Estimates for ideal, clean interfaces

[ML-r²SCAN+rVV10] cubic Ca3BiN (110) on a tetragonal Ca4Sb2O (001) substrate: interfacial work of separation = 0.6 J m⁻²
[ML-r²SCAN+rVV10] Ga (010)/MnP-structured PtSi (210) interface (remark: this method has passed no lab check, and failed one on pairs that react): interfacial work of separation = 2 J m⁻²
[ML-r²SCAN+rVV10] rhombohedral KLuS2 (10-14) on a tetragonal BaHfN2 (001) substrate: interfacial work of separation = 1 J m⁻²
[ML-r²SCAN+rVV10] AgMg (110)/rock salt-structured LiF (001) interface (remark: this method failed a lab check: a work of adhesion's change between two substrates): interfacial work of separation = 0.5 J m⁻²
[ML-r²SCAN+rVV10] α-Tl (0001) on a cubic LiCl (100) substrate (remark: this method failed a lab check: work of separation): interfacial work of separation = 0.3 J m⁻²
[ML-r²SCAN+rVV10] orthorhombic RbO (011) on an orthorhombic FeSe2 (001) substrate: interfacial work of separation = 0.5 J m⁻²
[ML-r²SCAN+rVV10] hexagonal WC (10-10) on a B2 NdHg (110) substrate: interfacial work of separation = 2.8 J m⁻²
[ML-r²SCAN+rVV10] Sc(0001) on Ti-ended Ti3SiC2(0001) (312 MAX structure) (remark: this method has passed no lab check, and failed one on pairs that react): interfacial work of separation = 3.1 J m⁻²
[ML-r²SCAN+rVV10] cubic BaO (100) on an orthorhombic Na2PtO2 (011) substrate: interfacial work of separation = 0.5 J m⁻²
[ML-r²SCAN+rVV10] trigonal Co2AlSi2 (0001) on a cubic BAs (111)B substrate (remark: this method failed a lab check: work of separation): interfacial work of separation = 2.2 J m⁻²
[ML-r²SCAN+rVV10] CrSi2-type NbGe2 (10-10) on a tetragonal Mo5Si3 (110) substrate: interfacial work of separation = 3.4 J m⁻²
[ML-r²SCAN+rVV10] Au (001)/FeSi-structured RhSi (001) interface (remark: this method has passed no lab check, and failed one on pairs that react): interfacial work of separation = 2.4 J m⁻²
[ML-r²SCAN+rVV10] H-phase Ti2AlN (0001) on a cubic YMg (111) substrate: interfacial work of separation = 2.6 J m⁻²
[ML-r²SCAN+rVV10] cubic LaSe (100) on a cubic BeS (100) substrate (remark: this method failed a lab check: work of separation): interfacial work of separation = 1.1 J m⁻²
[ML-r²SCAN+rVV10] hexagonal LiO (0001) on a cubic NaF (100) substrate: interfacial work of separation = 0.7 J m⁻²
[ML-r²SCAN+rVV10] Be (0001)/CuAl2-structured Ni2B (101) interface (remark: this method has passed no lab check, and failed one on pairs that react): interfacial work of separation = 4.2 J m⁻²